Estimates, from a fitted model

For each compound: ML-estimated fundamental band gap [eV]; ML-estimated Debye θ [K]; ML-estimated formation enthalpy per atom [eV/atom]
Al(SbO3)3: 3.85 577 -1.91
Ba2TmGaTe5: 1.07 172 -1.45
CsGaO2 (#166): 4.86 285 -2.11
MnCl4: 1.70 188 -0.97
Ca2AlTaO6: 4.97 590 -3.44
Cs2Cd3I8: 3.29 98.1 -1.04
Y0.384Al0.256In0.13Ga0.23N: 3.17 510 -1.27
In2Te2.29S0.71: 1.19 163 -0.51